Machine-learning estimates, not calculations

compound, symmetry, system, method, remark, result
aluminum nitride, -, O_N-Cd_Al, ML-predicted HSE, shallow levels aren't counted, (+1/0) donor level above the valence band 0.28 eV
A-lanthanum oxide, -, Si_La-C_La, ML-HSE, shallow levels aren't counted, (+4/+3) transition level above the valence band 0.5 eV
silicon, -, N_i-Fe_Si, ML-predicted HSE, shallow levels aren't counted, (+1/0) donor level above the valence band 0.43 eV
alpha-Al2O3, R-3c, La on Al's site next to Si on O's site, ML-predicted HSE, shallow levels aren't counted, (-1/-2) double acceptor level above the valence band 5.33 eV